Rough figures, taken from calculations and perturbed at random.

Estimated band offset VBM(Al0.625Ga0.375P0.625Sb0.375) − VBM(In0.3125Ga0.6875As0.9375P0.0625) for the junction between Al0.625Ga0.375P0.625Sb0.375 and In0.3125Ga0.6875As0.9375P0.0625 grown on GaAs(110) (approximate HSE06 + SOC): about -0.1 eV.
Property: complex binding energy for neutral defects (isolated defects minus complex); system: Ga on Zn's site next to Hf on In's site in InGaZnO4 (P2/m, an ordered alloy); approximate HSE06 value: 0.23 eV.
The approximate HSE06 + SOC band offset VBM(InAs0.9375P0.0625) − VBM(In0.8125Al0.1875As) for InAs0.9375P0.0625/In0.8125Al0.1875As on GaAs0.25Sb0.75(110) is about 0.25 eV.
The short answer is that the approximate HSE06 + SOC band offset VBM(GaAs0.125Sb0.875) − VBM(In0.875Al0.125As) for the junction between GaAs0.125Sb0.875 and In0.875Al0.125As grown on GaAs0.125Sb0.875(001) is about 0.48 eV.
We consider the LaInO3(100)–Ag(111) interface (remark: this method failed a lab check: a work of adhesion's change between two substrates), for which the approximate r2SCAN+rVV10 W_sep is 0.9 J/m2.
When a pair made of Zr-site Y and O-site N in ordered Hf0.5Zr0.5O2 (No. 7, long-range-ordered alloy) (remark: the host may rearrange around N_O–Y_Zr(+4); N_O–Y_Zr(+4) may not be converged) is treated with approximate r2SCAN, the (4+/3+) transition level above the valence band is 0.04 eV.
At the approximate PBE0 level, the metastable (4−/5−) transition level above the valence band for a pair made of an O vacancy defect and Hf-site Ta in ordered Hf0.5Zr0.5O2 (No. 7, long-range-ordered alloy) (remark: some electrons of Ta_Hf–v_O(-5) may be the host's own; Ta_Hf–v_O(-5) may not be converged) is 5.8 eV.
The complex binding energy for neutral defects (isolated defects minus complex) for a pair made of interstitial H and a B vacancy defect in cubic BN, according to approximate HSE06, is about 7.5 eV.
Turning to a pair made of Zr-site Y and Zr-site Ta in monoclinic ZrO2, the approximate HSE06 complex binding energy for neutral defects (isolated defects minus complex) amounts to 4.14 eV.
